In10Ga5As3P6Se9 in P-1 by ML-r2SCAN+rVV10 => Poisson ratio 0.271
Nb5Tl3Ag2TeS3 in C2 by ML-r2SCAN+rVV10 => Poisson ratio 0.329
Ti3Co2Pt3 in Immm by ML-DFT-r2SCAN => Poisson ratio 0.347
Ca3PSe3 in P63/m by ML-r2SCAN+rVV10 => Poisson ratio 0.269
Zr2TaS in Cmcm by ML-DFT-r2SCAN => Poisson ratio 0.299
Ti4Se in P-421c by ML-DFT-r2SCAN => Poisson ratio 0.296
YB2Pd4 in Pnnm by ML-DFT-r2SCAN => Poisson ratio 0.345
Np5Cu5Rh8O12 in Pccm by ML-DFT-r2SCAN => Poisson ratio 0.333